ML-r2SCAN and r2SCAN+rVV10 gives Mg₅AlSe₅O [Pmn2₁] a static dielectric constant of 8.2. ML-r²SCAN gives Dy₂Ni₂Sn [C2/c] a shear modulus of 34.0 GPa. ML-HSE gives C₁₀H₉BrO₃ [P2₁] a predicted band gap of 4.13 eV. ML-r²SCAN predicts that a-La₀.₆₈Si₀.₃₂O₁.₆₆ (remark: a learned potential made the glass) has a formation energy of -3.47 eV/atom.